Learned estimates of DFT results for materials that may not exist.

CoB2 (P63/mmc), neutral B vacancy, B-rich
functional: ML-DFT-r2SCAN
defect formation energy: 0.15 eV

AlScN2 (C222)
functional: ML-DFT-r2SCAN
shear modulus: 76 GPa